YLuO3/NaSbO3 on KTaO3(001) / an ML model of a dielectric-dependent hybrid + spin-orbit coupling (remark: this method failed a lab check) / VBM of the first layer relative to the second layer 1.01 eV
β-Al0.75In0.5Ga0.75O3/β-In0.5Al1.5O3 interface on a (−201) β-Al0.25Ga1.75O3 substrate / an ML model of a dielectric-dependent hybrid + spin-orbit coupling (remark: this method failed a lab check) / VBM of the first layer relative to the second layer 0.36 eV